Task: estimate the ML-DFT-r2SCAN result for Sc3Ga2Ag3Sn4Pt6 (P-6m2, no. 187).
Answer: imaginary part of the dielectric constant due to interband transitions at 0.5 eV 68

Q: What does ML-DFT-r2SCAN give for Sr2CuLa6 (P-3m1, no. 164)?
A: The reflectance at a wavelength of 450 nm is 61.7 %.

Q: What does ML-r2SCAN+rVV10 give for Li4AgF5 (P3m1, no. 156)?
A: The V/N is 10.6 Å^3/atom.

Q: What does ML-r2SCAN+U and HSE06 give for SrCo(PO4)2 (R-3, no. 148)?
A: The largest ω_LO among the polar modes is 1133 cm^-1.

Q: What does ML-r2SCAN+U give for PuBrF2 (Cc, no. 9)?
A: The V/N is 20.4 Å^3/atom.

Task: estimate the ML-DFT-r2SCAN result for Zr2V3Ge4 (Pnma).
Answer: magnetization 0.006 T

Task: estimate the ML-DFT-r2SCAN result for Cd2NbBO6 (Pnma).
Answer: hole effective mass along the c axis 4.2 m_0

Q: What does ML-DFT-r2SCAN give for α-bismuth tetratitanate?
A: The phonon free energy F_ph(50 K) is 65.3 meV per atom.

Q: What does ML-DFT-r2SCAN give for La6Sb3As4Rh19Au (P1, no. 1)?
A: The bulk modulus under hydrostatic loading is 145 GPa.

Task: estimate the ML-DFT-r2SCAN result for Rb2LaReN4 (I-4).
Answer: binding energy E_pol of a hole polaron 172 meV

Task: estimate the ML-r2SCAN with HSE06 band edges result for a Sc3Si5/AlGaN2(0001) stack (remark: this method failed a lab check).
Answer: E_F − E_v at the interface 2.79 eV

Task: estimate the ML-r2SCAN and HSE06 result for Tc2MoWO13 (Cmc21, no. 36).
Answer: summed IR intensity ΣI_IR 19923 km/mol

Q: What does ML-r2SCAN+U shifted to the HSE06 gap give for Ca2YZn2GaO7 (Ima2, no. 46)?
A: The direct optical absorption coefficient α at λ = 589 nm is 0.0 per μm.

Q: What does ML-r2SCAN+rVV10 give for CoMnS2 (P-4m2, no. 115)?
A: The magnetization is 0.169 T.

Q: What does ML-DFT-r2SCAN give for aluminum fluoride (Pnnm, no. 58) (at 300 kelvin)?
A: The κ_ph with boundary scattering for 100 nm grains is 8.7 W/(m·K).

Q: What does ML-DFT-r2SCAN give for Ca2Zn2Au3 (Cmce, no. 64)?
A: The ε′(633 nm) is -12.0.